Estimated by a model fitted to DFT

ML-predicted r²SCAN+rVV10 predicts that tetragonal NbAs(001) grown on orthorhombic Pd2B(010) has a work per unit area to separate the interface into two free surfaces of 3.36 J m⁻².
ML-predicted r²SCAN+rVV10 gives γ′-Cu3Al(001) grown on tetragonal Ni3P(110) a work per unit area to separate the interface into two free surfaces of 2.83 J m⁻².
ML-predicted r²SCAN+rVV10 gives B2 TbMg(100) grown on A15 Nb3Au(111) a work per unit area to separate the interface into two free surfaces of 3.16 J m⁻².
ML-predicted r²SCAN+rVV10 gives Pmn21 Ag3PS4(100) on I41/a CaMoO4(101) a work per unit area to separate the interface into two free surfaces of 0.51 J m⁻².
ML-predicted r²SCAN+rVV10 gives CsCl-type TbZn(100) grown on B2 VTc(110) a work per unit area to separate the interface into two free surfaces of 3.62 J m⁻².
ML-predicted r²SCAN+rVV10 predicts that tetragonal Ta2Si(112) grown on hexagonal WC(11-20) has a work per unit area to separate the interface into two free surfaces of 5.56 J m⁻².
ML-predicted r²SCAN+rVV10 predicts that monoclinic NbSb2(20-1) grown on cubic RuAl(111) has a work per unit area to separate the interface into two free surfaces of 3.14 J m⁻².
ML-predicted r²SCAN+rVV10 predicts that C15 HfMo2(100) grown on aragonite-type LaBO3(100) (remark: this method failed a lab check: work of separation) has a work per unit area to separate the interface into two free surfaces of 1.73 J m⁻².
ML-predicted r²SCAN+rVV10 predicts that Ti(0001) in contact with NaTaO3(010) (orthorhombic perovskite type) (remark: this method failed a lab check: a work of adhesion's change between two substrates) has a reversible work per unit area to separate the interface into two free surfaces of 1.43 J m⁻².
ML-predicted r²SCAN+rVV10 gives cubic LuNiSb(110) grown on monoclinic HfSe3(10-1) a work per unit area to separate the interface into two free surfaces of 1.78 J m⁻².
ML-predicted r²SCAN+rVV10 predicts that hexagonal Hf(10-10) grown on tetragonal ZrH2(112) has a work per unit area to separate the interface into two free surfaces of 3.69 J m⁻².
ML-predicted r²SCAN+rVV10 gives La(001) on TaN-ended Ta2N(−12−11) (ε-Fe2N structure) (remark: this method has passed no lab check, and failed one on pairs that react) a reversible work per unit area to separate the interface into two free surfaces of 2.59 J m⁻².
ML-predicted r²SCAN+rVV10 gives hexagonal Nb2AlC(0001) grown on orthorhombic CaCl2(100) (remark: this method failed a lab check: work of separation) a work per unit area to separate the interface into two free surfaces of 0.79 J m⁻².
ML-predicted r²SCAN+rVV10 predicts that F-43m BeTe(100) on Cc Cu2SnS3(010) has a work per unit area to separate the interface into two free surfaces of 1.04 J m⁻².
ML-predicted r²SCAN+rVV10 predicts that Be(0001) on N-ended Ta2N(0001) (ε-Fe2N structure) (remark: this method has passed no lab check, and failed one on pairs that react) has a reversible work per unit area to separate the interface into two free surfaces of 2.76 J m⁻².
ML-predicted r²SCAN+rVV10 predicts that tetragonal Ti2N(210) grown on CsCl-type NdHg(111) has a work per unit area to separate the interface into two free surfaces of 2.54 J m⁻².
ML-predicted r²SCAN+rVV10 predicts that hexagonal GaN(10-10) grown on tetragonal LaCuOSe(101) has a work per unit area to separate the interface into two free surfaces of 1.09 J m⁻².
ML-predicted r²SCAN+rVV10 gives fcc Cu(111) grown on tetragonal SnO2(110) (remark: this method failed a lab check: work of separation) a work per unit area to separate the interface into two free surfaces of 1.71 J m⁻².
ML-predicted r²SCAN+rVV10 gives hexagonal MoSe2(0001) grown on orthorhombic OsP2(001) a work per unit area to separate the interface into two free surfaces of 0.88 J m⁻².
ML-predicted r²SCAN+rVV10 predicts that fcc Ag(111) grown on orthorhombic Ti9Se2(010) has a work per unit area to separate the interface into two free surfaces of 1.82 J m⁻².
ML-predicted r²SCAN+rVV10 gives F-43m BeS(110) on Pnma CaTiO3(100) a work per unit area to separate the interface into two free surfaces of 0.57 J m⁻².
ML-predicted r²SCAN+rVV10 predicts that cubic ScAl3(100) grown on orthorhombic SrCaGe(001) (remark: this method failed a lab check: work of separation) has a work per unit area to separate the interface into two free surfaces of 1.31 J m⁻².
ML-predicted r²SCAN+rVV10 gives cubic VN(100) grown on tetragonal BaMoO4(101) (remark: this method failed a lab check: work of separation) a work per unit area to separate the interface into two free surfaces of 0.49 J m⁻².
ML-predicted r²SCAN+rVV10 gives orthorhombic YSi(001) grown on hexagonal Sc5Ge3(0001) a work per unit area to separate the interface into two free surfaces of 2.05 J m⁻².
ML-predicted r²SCAN+rVV10 gives L12 VRh3(111) grown on cubic MgAg(111) a work per unit area to separate the interface into two free surfaces of 2.95 J m⁻².
ML-predicted r²SCAN+rVV10 predicts that cubic HoTe(100) grown on hexagonal CdSe(10-10) (remark: this method failed a lab check: work of separation) has a work per unit area to separate the interface into two free surfaces of 0.71 J m⁻².
ML-predicted r²SCAN+rVV10 gives C15 YNi2(110) grown on cubic SrTl(111) a work per unit area to separate the interface into two free surfaces of 2.09 J m⁻².
ML-predicted r²SCAN+rVV10 predicts that Cmc21 WP2(010) on I4/mcm CuAl2(101) has a work per unit area to separate the interface into two free surfaces of 1.76 J m⁻².
ML-predicted r²SCAN+rVV10 predicts that F-43m TmNiSb(110) on F-43m GaSb(110) has a work per unit area to separate the interface into two free surfaces of 1.94 J m⁻².
ML-predicted r²SCAN+rVV10 predicts that antifluorite Rh2P(110) grown on monoclinic Cu2GeSe3(010) (remark: this method failed a lab check: work of separation) has a work per unit area to separate the interface into two free surfaces of 1.91 J m⁻².
ML-predicted r²SCAN+rVV10 gives R-3m NaScO2(0001) on P4/nmm CaHBr(001) a work per unit area to separate the interface into two free surfaces of 0.24 J m⁻².
ML-predicted r²SCAN+rVV10 gives CrB-type NiB(111) grown on orthorhombic PdP2O6(210) (remark: this method failed a lab check: work of separation) a work per unit area to separate the interface into two free surfaces of 1.36 J m⁻².